Surrogate-model predictions

compound & functional & remark & W_sep [J/m^2] \\
\hline
film of Zr5Al3C (0001) on InSe (0001) [P-6m2] & surrogate r²SCAN+rVV10 & this method failed a lab check: work of separation & 1.73 \\
film of hexagonal La (0001) on VIr3 (100) & surrogate r²SCAN+rVV10 & - & 4.12 \\
film of AlB2 (10-12) on CrN (100) & surrogate r²SCAN+rVV10 & this method failed a lab check: work of separation & 2.33 \\
film of V3Si (110) on Ca4Bi2O (001) & surrogate r²SCAN+rVV10 & this method failed a lab check: work of separation & 1.42 \\
film of Ge (110) on AgLaOS (001) & surrogate r²SCAN+rVV10 & - & 1.29 \\
film of SrMg (100) on HfC (100) & surrogate r²SCAN+rVV10 & - & 1.69 \\
Zn (0001)/rock salt-structured TiC (001) & surrogate r²SCAN+rVV10 & this method has passed no lab check, and failed one on pairs that react & 1.79 \\
film of BaSe (100) on CaZnF4 (001) & surrogate r²SCAN+rVV10 & - & 0.56 \\
Sc (0001)/niobium monoxide-structured NbO (110) & surrogate r²SCAN+rVV10 & this method has passed no lab check, and failed one on pairs that react & 3.84 \\
Fddd InOF(101) on Fm-3m LiI(110) & surrogate r²SCAN+rVV10 & - & 0.83 \\
P-4m2 Si3Ge(110) [diamond structure (100)] on Pnma MoO3(100) & surrogate r²SCAN+rVV10 & - & 2.03 \\
film of YSi (111) on HoMg (110) & surrogate r²SCAN+rVV10 & - & 1.97 \\